Calculated results with some random noise added

{"compound": "HfO2", "space_group": "Pca21", "system": "C on O's site next to La on Hf's site", "method": "approximate hybrid DFT (HSE06)", "binding energy (C_O[0] + La_Hf[-] -> (C_O-La_Hf)[-], isolated defects minus complex) [eV]": 1.08}